- triclinic B1 Sc5 Si3 (P1), (11-2)-oriented surface: ML-r²SCAN E_vac − EF 3.70 eV